Compound; Symmetry; System; Method; Remark; Formation energy for E_F in the middle of the band gap [eV]
HoTaO4; C2/c; Y on Ho's site, in the growth that favours it most; ML-r²SCAN with HSE06 band edges; further charges may be stable; -0.1